Rough figures, taken from calculations and perturbed at random

| compound | space group | case | functional | result |
|---|---|---|---|---|
| Si | - | Pt–Al defect pair (Pt(Si)–Al(Si)) | approximate HSE06 | complex binding energy (Al(Si)^- + Pt(Si)^2+ → (Al(Si)-Pt(Si))^+, positive = bound) 1.01 eV |
| monoclinic HfO2 | - | Zr–Si defect pair (Zr(Hf)–Si(Hf)) | approximate HSE06 | complex binding energy (Si(Hf)^+ + Zr(Hf)^0 → (Si(Hf)-Zr(Hf))^+, positive = bound) -0.21 eV |
| monoclinic ZrO2 | P21/c | Sr–N defect pair (Sr(Zr)–N(O)) | approximate HSE06 | complex binding energy (N(O)^4+ + Sr(Zr)^2- → (N(O)-Sr(Zr))^2+, positive = bound) 2.04 eV |
| alpha-Al2O3 | R-3c | O–Y defect pair (O(i)–Y(Al)) | approximate HSE06 | complex binding energy (Y(Al)^0 + O(i)^0 → (Y(Al)-O(i))^0, positive = bound) 0.68 eV |